A fitted model's guesses for materials that may not exist

Formula	Space group	Case	Theory	Remark	Result
Ga10La2Pd	I4/mmm	-	ML-DFT (r2SCAN)	-	plasma energy ħω_p 3.6 eV
AgAlCo2Te4	I-42m	cobalt vacancy defect, in the growth that favours it most	ML-r²SCAN+rVV10 with HSE06 band edges	further charges may be stable	defect formation energy at mid-gap 0.4 eV
β-Al1.5Ga0.5O3/β-Al0.5In0.5GaO3 interface on β-In0.25Ga1.75O3(001)	-	-	an ML model of a dielectric-dependent hybrid + spin-orbit coupling	this method failed a lab check	conduction band offset (β-Al0.5In0.5GaO3 relative to β-Al1.5Ga0.5O3) -1.1 eV
ordered LiTa0.5Nb0.5O3	R3	tantalum-site titanium	an ML model of the study of a defect (r²SCAN, against HSE06's band edges)	further charges may be stable	mid-gap defect formation energy in the most favourable chemical-potential limit 0.4 eV
Au6Fe2TaTi7	P-31m	-	ML-hybrid DFT (HSE06)	-	estimated energy gap 0.0 eV
Al2As2CaGe2	R-3m	temperature: 300	ML-DFT (r2SCAN)	-	isotopically pure average lattice thermal conductivity at 300 K (r2SCAN, BTE) 16 W/m-K
Ni7Sn2Te5Se8	Cm	-	ML-DFT (r2SCAN)	-	bulk elastic modulus 54 GPa
Ag2Cu2Pd6Sc3	Pmmm	-	ML-DFT (r2SCAN)	-	bulk elastic modulus 139 GPa
CuSb3S6	P-6m2	-	ML-DFT (r2SCAN)	-	G 14 GPa
TmIn3(100) on a CuAlS2(101) substrate	-	-	ML-r²SCAN+rVV10	this method failed a lab check	ideal work of separation (W_sep) 1.2 J m⁻²
Al(001)/TiAl-terminated Ti3AlN(001) interface	-	-	ML-r²SCAN+rVV10	this method failed a lab check	separation work 2.7 J m⁻²
GeO6Pa2	P-1	-	an ML model of a calculation of effective masses (r²SCAN on HSE06's structure, without spin-orbit coupling)	-	mean hole effective mass m_h* 1.8 m₀
Lu2Sc2MnAl4Ga2S16	P-1	(10-2) surface	ML-DFT (r2SCAN)	-	surface formation energy 0.6 J m⁻²
I6MnPt	R-3	(11-20) surface, from the bulk band edges	ML-r²SCAN+U	-	VBM depth below vacuum 6.3 eV
CaWO4(101) on a K3Sb(10-11) substrate, fit 2	-	-	ML-r²SCAN+rVV10	this method failed a lab check	ideal work of separation (W_sep) 0.8 J m⁻²
HfN(100) contact to PtTe2 monolayer	-	-	ML-r²SCAN+rVV10 with HSE06 band edges	this method failed a lab check	E_c − E_F at the interface 0.7 eV
HgAmTiSbO7	Amm2	-	ML-DFT (r2SCAN)	-	estimated energy gap 0.3 eV
Ir4Li3NaO16Sc3Y	Amm2	-	ML-DFT (r2SCAN)	-	G 65 GPa
RbTb(SO4)2·H2O	P2_1/c	(010) surface, from the bulk band edges	ML-hybrid DFT (HSE06)	4f levels left out	VBM depth below vacuum 8.5 eV
F9Ni2PbTl3	P-3m1	-	ML-r²SCAN+U	-	conduction-band effective mass 1.1 m₀
Sr2CaAu8	P4/mmm	-	ML-DFT (r2SCAN)	-	bulk elastic modulus 72 GPa
IrO12Sc6	R-3	-	ML-DFT (r2SCAN)	-	r2SCAN-calculated ε_inf 6.1
Au4GePd3Ta4Ti4	Cmc2_1	-	ML-DFT (r2SCAN)	-	heat of formation -0.4 eV per atom
Sn6ZnGa	I4	-	ML-DFT (r2SCAN)	-	plasma energy ħω_p 6.5 eV
Al2MgN4Sn	I-42m	(102) surface	ML-r²SCAN+rVV10	-	VBM depth below vacuum 5.1 eV
HfS3Se3	P-1	-	ML-r²SCAN+rVV10	without LO-TO splitting	highest optical phonon frequency at Γ 440 cm⁻¹
Hf5Si3/diamond(001) interface	-	-	ML-r²SCAN with HSE06 band edges	this method failed a lab check	E_c − E_F at the interface 4.0 eV
MgS0.4375Se0.4375Te0.125/InAs0.625P0.375 interface on InP(110)	-	-	ML-HSE06 + spin-orbit coupling	this method failed a lab check	valence band offset (MgS0.4375Se0.4375Te0.125 relative to InAs0.625P0.375) -1.5 eV
TaGe2/AlGaSb2(001) interface	-	-	ML-DFT (r2SCAN)	-	interfacial energy σ 1.2 J m⁻²
amorphous Mo50La27Ge12Ti11 oxide	-	-	ML-r²SCAN+rVV10	a learned potential made the glass	E 56 GPa
PtSb/4H-SiC(0001) interface	-	-	ML-DFT (r2SCAN)	-	interfacial energy σ 1.0 J m⁻²
amorphous B69Hf31 oxynitride with 47% N	-	-	ML-r²SCAN+rVV10	a learned potential made the glass	gravimetric density 5.1 g/cm3